{"compound": "a-Hf0.6Ta0.4O1.6N0.4/gallium nitride gate stack", "method": "ML-r2SCAN with hybrid band edges", "remark": "a learned potential made the glass; this method failed a lab check", "conduction band offset (barrier for electrons) [eV]": 1.0}
{"compound": "a-Sm0.6Ti0.4O1.7/gallium nitride gate stack", "method": "ML-r2SCAN with hybrid band edges", "remark": "a learned potential made the glass; this method failed a lab check; 4f levels left out", "conduction band offset (barrier for electrons) [eV]": 1.3}